{"compound": "solid solution of osmium in gold at a temperature of 450 K", "method": "ML-DFT-r2SCAN", "free energy change per solute atom on segregation from the bulk to grain boundaries [eV]": -0.10}